Surrogate-model predictions for known or invented materials.

Within ML-r²SCAN+rVV10, Cu3Au(111) on NaF(110) (rock salt structure) (remark: this method failed a lab check) is found to have a reversible work per unit area to separate the interface into two free surfaces of 0.56 J/m².
Within ML-r²SCAN+rVV10, the β-gallia-structured Al<sub>2</sub>O<sub>3</sub>(100)–In(101) interface (remark: this method failed a lab check) is found to have a reversible work per unit area to separate the interface into two free surfaces of 0.36 J/m².
the Li<sub>3</sub>PO<sub>4</sub>(010)–Tl(0001) interface was studied in ML-r²SCAN+rVV10 (remark: this method failed a lab check), where its reversible work per unit area to separate the interface into two free surfaces equals 0.34 J/m².
the MgCO<sub>3</sub>(10−14)–Au(111) interface was studied in ML-r²SCAN+rVV10 (remark: this method failed a lab check), where its reversible work per unit area to separate the interface into two free surfaces equals 0.44 J/m².
the CaF<sub>2</sub>(110)–Os(0001) interface was studied in ML-r²SCAN+rVV10 (remark: this method failed a lab check), where its reversible work per unit area to separate the interface into two free surfaces equals 0.57 J/m².
the TaSi<sub>2</sub>(11−21)–Ir(111) interface was studied in ML-r²SCAN+rVV10 (remark: this method failed a lab check), where its reversible work per unit area to separate the interface into two free surfaces equals 4.99 J/m².
Within ML-r²SCAN+rVV10, the TaN-terminated ε-TaN-structured TaN(0001)–Pb(111) interface (remark: this method failed a lab check) is found to have a reversible work per unit area to separate the interface into two free surfaces of 1.13 J/m².
Within ML-r²SCAN+rVV10, RuAl(110) on PdSi(111) (MnP structure) (remark: this method failed a lab check) is found to have a reversible work per unit area to separate the interface into two free surfaces of 3.44 J/m².
Within ML-r²SCAN+rVV10, Ni(111) on Al2SiO5(001) (andalusite structure) (remark: this method failed a lab check) is found to have a reversible work per unit area to separate the interface into two free surfaces of 1.08 J/m².
Mo(110) on LiAlO2(100) (γ-LiAlO2 structure) was studied in ML-r²SCAN+rVV10 (remark: this method failed a lab check), where its reversible work per unit area to separate the interface into two free surfaces equals 0.95 J/m².
the Hf-terminated HfB<sub>2</sub>(0001)–Pt(111) interface was studied in ML-r²SCAN+rVV10 (remark: this method failed a lab check), where its reversible work per unit area to separate the interface into two free surfaces equals 6.13 J/m².
Within ML-r²SCAN+rVV10, the Li<sub>3</sub>PO<sub>4</sub>(010)–NiAl(110) interface (remark: this method failed a lab check) is found to have a reversible work per unit area to separate the interface into two free surfaces of 0.54 J/m².
Cr(110) on LaOCl(001) (matlockite structure) was studied in ML-r²SCAN+rVV10 (remark: this method failed a lab check), where its reversible work per unit area to separate the interface into two free surfaces equals 0.74 J/m².
Cr(110) on Ti-ended PbTiO3(100) (tetragonal perovskite structure) was studied in ML-r²SCAN+rVV10 (remark: this method failed a lab check), where its reversible work per unit area to separate the interface into two free surfaces equals 2.07 J/m².
Within ML-r²SCAN+rVV10, the layered boron nitride-structured BN(0001)–Ga(010) interface (remark: this method failed a lab check) is found to have a reversible work per unit area to separate the interface into two free surfaces of 0.28 J/m².
Within ML-r²SCAN+rVV10, the Ni<sub>2</sub>B(101)–Pd(001) interface (remark: this method failed a lab check) is found to have a reversible work per unit area to separate the interface into two free surfaces of 4.10 J/m².
Within ML-r²SCAN+rVV10, Sb(0001) on B-ended ReB2(0001) (rhenium diboride structure) (remark: this method failed a lab check) is found to have a reversible work per unit area to separate the interface into two free surfaces of 0.50 J/m².
Within ML-r²SCAN+rVV10, the PdSi(011)–RuAl(110) interface (remark: this method failed a lab check) is found to have a reversible work per unit area to separate the interface into two free surfaces of 3.36 J/m².
Cu3Au(111) on Sc2O3(110) (bixbyite structure) was studied in ML-r²SCAN+rVV10 (remark: this method failed a lab check), where its reversible work per unit area to separate the interface into two free surfaces equals 1.02 J/m².
the tetragonal zirconia-structured ZrO<sub>2</sub>(101)–Sn(100) interface was studied in ML-r²SCAN+rVV10 (remark: this method failed a lab check), where its reversible work per unit area to separate the interface into two free surfaces equals 0.51 J/m².
Within ML-r²SCAN+rVV10, the Al-terminated Ti<sub>2</sub>AlN(0001)–AgMg(110) interface (remark: this method failed a lab check) is found to have a reversible work per unit area to separate the interface into two free surfaces of 2.16 J/m².
the SrMoO<sub>4</sub>(001)–Pb(001) interface was studied in ML-r²SCAN+rVV10 (remark: this method failed a lab check), where its reversible work per unit area to separate the interface into two free surfaces equals 0.31 J/m².
Within ML-r²SCAN+rVV10, Pb(111) on MoO2(100) (tugarinovite structure) (remark: this method failed a lab check) is found to have a reversible work per unit area to separate the interface into two free surfaces of 0.71 J/m².
the B-terminated MgB<sub>2</sub>(0001)–AgMg(110) interface was studied in ML-r²SCAN+rVV10 (remark: this method failed a lab check), where its reversible work per unit area to separate the interface into two free surfaces equals 3.25 J/m².